Estimated by a model fitted to DFT

{"compound": "I4/mmm SrGa4(112) on C2/m Ni3Sn4(001)", "method": "ML-r2SCAN+rVV10", "work of separation [J/m²]": 1.49}
{"compound": "film of tetragonal HgCdTe₂(100) [zincblende (110)] on cubic ScAuSn(110)", "method": "ML-r2SCAN+rVV10", "work of separation [J/m²]": 1.66}
{"compound": "film of cubic titanium cobalt antimonide (110) on orthorhombic PtGeSe(010)", "method": "ML-r2SCAN+rVV10", "work of separation [J/m²]": 1.64}
{"compound": "film of cubic lanthanum monoselenide (100) on cubic rubidium fluoride (100)", "method": "ML-r2SCAN+rVV10", "remark": "this method failed a lab check: work of separation", "work of separation [J/m²]": 0.58}
{"compound": "film of CsCl-type PrCd(100) on bcc vanadium(110)", "method": "ML-r2SCAN+rVV10", "work of separation [J/m²]": 2.91}
{"compound": "film of orthorhombic Zr₂Se(100) on orthorhombic platinum silicide (101)", "method": "ML-r2SCAN+rVV10", "work of separation [J/m²]": 2.21}
{"compound": "zirconium(0001) bonded to barium oxide (001)", "method": "ML-r2SCAN+rVV10", "remark": "this method failed a lab check: a work of adhesion's change between two substrates", "work of separation [J/m²]": 1.6}
{"compound": "film of tetragonal hafnium dihydride (112) on tetragonal potassium tetrachloropalladate(II) (001)", "method": "ML-r2SCAN+rVV10", "remark": "this method failed a lab check: work of separation", "work of separation [J/m²]": 1.49}
{"compound": "film of tetragonal Ti₄O₅(100) on hexagonal nickel nitride (0001)", "method": "ML-r2SCAN+rVV10", "work of separation [J/m²]": 3.67}
{"compound": "film of tetragonal NbPd₃(001) on tetragonal BaZrN₂(001)", "method": "ML-r2SCAN+rVV10", "remark": "this method failed a lab check: work of separation", "work of separation [J/m²]": 1.52}
{"compound": "film of α-Pt₂Si(100) on tetragonal iron palladium (001)", "method": "ML-r2SCAN+rVV10", "work of separation [J/m²]": 3.75}
{"compound": "film of 1T-PtTe₂(0001) on orthorhombic palladium monosilicide (011)", "method": "ML-r2SCAN+rVV10", "work of separation [J/m²]": 1.03}
{"compound": "P63/mmc Ta4AlC3(0001) on I41/a SrWO4(001)", "method": "ML-r2SCAN+rVV10", "remark": "this method failed a lab check: work of separation", "work of separation [J/m²]": 1.49}
{"compound": "R-3m Bi2Te2S(0001) on F-43m GaSb(111)A", "method": "ML-r2SCAN+rVV10", "work of separation [J/m²]": 0.4}
{"compound": "film of tetragonal tantalum arsenide (101) on hexagonal cadmium sulfide (101̄0)", "method": "ML-r2SCAN+rVV10", "remark": "this method failed a lab check: work of separation", "work of separation [J/m²]": 1.16}
{"compound": "film of bcc tungsten(111) on L12 VRh₃(110)", "method": "ML-r2SCAN+rVV10", "work of separation [J/m²]": 6.07}
{"compound": "film of bcc tantalum(110) on cubic zirconium oxysulfide (110)", "method": "ML-r2SCAN+rVV10", "remark": "this method failed a lab check: work of separation", "work of separation [J/m²]": 2.64}
{"compound": "film of fcc nickel(111) on half-Heusler YNiSb(110)", "method": "ML-r2SCAN+rVV10", "remark": "this method failed a lab check: work of separation", "work of separation [J/m²]": 2.83}
{"compound": "film of MAX-phase Ti₂AlN(101̄0) on WC-type zirconium monotelluride (112̄0)", "method": "ML-r2SCAN+rVV10", "work of separation [J/m²]": 1.3}
{"compound": "P63/mcm Zr5Al3C(0001) on R-3m TlBiS2(0001)", "method": "ML-r2SCAN+rVV10", "remark": "this method failed a lab check: work of separation", "work of separation [J/m²]": 1.98}
{"compound": "film of L12 NbRh₃(110) on tetragonal copper(I) sulfide (100)", "method": "ML-r2SCAN+rVV10", "remark": "this method failed a lab check: work of separation", "work of separation [J/m²]": 2.48}
{"compound": "P6/mmm ThNi2(0001) on Pm-3m HfIr3(111)", "method": "ML-r2SCAN+rVV10", "work of separation [J/m²]": 4.52}
{"compound": "film of CsCl-type PrCd(111) on orthorhombic iron diphosphide (010)", "method": "ML-r2SCAN+rVV10", "remark": "this method failed a lab check: work of separation", "work of separation [J/m²]": 2.7}
{"compound": "zirconium(0001) bonded to potassium chloride (001)", "method": "ML-r2SCAN+rVV10", "remark": "this method failed a lab check: a work of adhesion's change between two substrates", "work of separation [J/m²]": 0.6}